Surrogate-model predictions

{"formula": "CuAu-I ordered InGaAs2", "sg": "P-4m2", "case": "N on As's site next to Si on In's site, an ordered alloy", "xc": "surrogate hybrid DFT (HSE06)", "remark": "shallow levels aren't counted", "(1+/1−) transition level above the valence band [eV]": 0.59}
{"formula": "2H-MoS2", "case": "phosphorus-strontium pair (P_S–Sr_Mo)", "xc": "ML-estimated hybrid DFT (HSE06)", "remark": "shallow levels aren't counted", "(0/1−) acceptor level above the valence band [eV]": 0.41}
{"formula": "α-quartz SiO2", "sg": "P3221", "case": "Fe on Si's site next to P on Si's site", "xc": "surrogate hybrid DFT (HSE06)", "binding energy Eb (Fe_Si^{1-} + P_Si^{1+} -> (Fe_Si-P_Si)^{0}, energy released on pairing) [eV]": 1.34}
{"formula": "HfO2", "sg": "Pca21", "case": "interstitial Hf next to interstitial vanadium (V, which isn't a vacancy)", "xc": "ML-predicted hybrid DFT (HSE06)", "remark": "shallow levels aren't counted", "(5+/4+) transition level above the valence band [eV]": 3.39}
{"formula": "ZrO2", "sg": "P42/nmc", "case": "Ag_i migration, tetragonal, net charge 0", "xc": "ML-predicted DFT (r2SCAN)", "migration barrier [eV]": 0.95}
{"formula": "GeO2", "sg": "P42/mnm", "case": "C_i migration, rutile, net charge 0", "xc": "ML-predicted DFT (r2SCAN)", "migration barrier [eV]": 1.7}
{"formula": "diamond-cubic Ge", "case": "arsenic-tellurium pair (As_Ge–Te_Ge)", "xc": "ML-predicted hybrid DFT (HSE06)", "binding energy Eb (As_Ge^{1+} + Te_Ge^{2+} + e⁻ -> (As_Ge-Te_Ge)^{2+}, energy released on pairing) [eV]": -0.25}
{"formula": "c-Si", "case": "carbon-cobalt pair (C_i–Co_i)", "xc": "ML-predicted hybrid DFT (HSE06)", "remark": "shallow levels aren't counted", "(1+/0) donor level above the valence band [eV]": 0.53}
{"formula": "hexagonal La2O3", "sg": "P-3m1", "case": "K on La's site next to Re on La's site", "xc": "surrogate hybrid DFT (HSE06)", "remark": "shallow levels aren't counted", "(1+/0) donor level above the valence band [eV]": 2.09}
{"formula": "hexagonal GaN", "case": "calcium-copper pair (Ca_Ga–Cu_i)", "xc": "ML-estimated hybrid DFT (HSE06)", "binding energy Eb (Ca_Ga^{1-} + Cu_i^{2+} -> (Ca_Ga-Cu_i)^{1+}, energy released on pairing) [eV]": 1.43}
{"formula": "cubic Y2O3", "sg": "Ia-3", "case": "La on Y's site next to Se on O's site", "xc": "surrogate hybrid DFT (HSE06)", "remark": "shallow levels aren't counted", "(0/1−) acceptor level above the valence band [eV]": 5.4}
{"formula": "zinc-blende AlAs", "case": "selenium-cobalt pair (Se_As–Co_i)", "xc": "surrogate hybrid DFT (HSE06)", "binding energy Eb (neutral defects, energy released on pairing) [eV]": 0.23}
{"formula": "tetragonal SrTiO3", "sg": "I4/mcm", "case": "Zn on Sr's site next to interstitial Cu", "xc": "ML-hybrid DFT (HSE06)", "remark": "shallow levels aren't counted", "(4+/3+) transition level above the valence band [eV]": 0.4}
{"formula": "4H-SiC", "sg": "P63mc", "case": "oxygen-lithium pair (O_C–Li_i)", "xc": "ML-estimated hybrid DFT (HSE06)", "binding energy Eb (O_C^{0} + Li_i^{1+} + e⁻ -> (O_C-Li_i)^{0}, energy released on pairing) [eV]": 1.43}
{"formula": "zinc-blende ZnSe", "case": "vacancy-chromium pair (V_Se–Cr_i)", "xc": "ML-predicted hybrid DFT (HSE06)", "binding energy Eb (V_Se^{2+} + Cr_i^{1+} -> (V_Se-Cr_i)^{3+}, energy released on pairing) [eV]": -0.41}
{"formula": "GaAs", "sg": "F-43m", "case": "Pd_i migration, zinc-blende, doubly positive", "xc": "ML-predicted hybrid DFT (HSE06)", "migration barrier [eV]": 0.71}